# Values estimated by a neural network for possibly hypothetical materials (not calculations)

With ML-r2SCAN meta-GGA, we obtain for Ni alloyed with Si (T = 900 K) a grain-boundary segregation free energy ΔG_seg of -0.38 eV.

Calculations on Pt alloyed with Al (T = 400 K) with ML-r2SCAN meta-GGA yield a grain-boundary segregation free energy ΔG_seg of -0.05 eV.

With ML-r2SCAN meta-GGA, we obtain for Al alloyed with Mg (T = 800 K) a grain-boundary segregation free energy ΔG_seg of -0.31 eV.

With ML-r2SCAN meta-GGA, we obtain for Ni alloyed with Y (T = 400 K) a grain-boundary segregation free energy ΔG_seg of -1.69 eV.

Calculations on Co alloyed with Ba (T = 500 K) with ML-r2SCAN meta-GGA yield a grain-boundary segregation free energy ΔG_seg of -2.22 eV.

With ML-r2SCAN meta-GGA, we obtain for Al alloyed with Nb (T = 550 K) a grain-boundary segregation free energy ΔG_seg of -0.38 eV.

With ML-r2SCAN meta-GGA, we obtain for Cu alloyed with O (T = 650 K) a grain-boundary segregation free energy ΔG_seg of -0.83 eV.

With ML-r2SCAN meta-GGA, we obtain for Al alloyed with Zr (T = 750 K) a grain-boundary segregation free energy ΔG_seg of -0.43 eV.